Estimated by a model fitted to DFT

## monoclinic hafnium(IV) oxide, Ti–As complex (Ti_Hf–As_O)
ML-predicted HSE06 results
pairing energy ((As_O-Ti_Hf)[−] from As_O[−] + Ti_Hf[0], positive means attraction): 0.8 eV